Output of a DFT surrogate for real and hypothetical materials.

When MnNi9AgAu in P4/mmm is calculated with ML-r2SCAN, the maximum Drude plasma frequency is 5.7 eV.
We ran ML-r²SCAN+U on SrNi2O4 in P2/c (at 300 K) and found that its frequency at 50% cumulative lattice thermal conductivity is 70 cm⁻¹.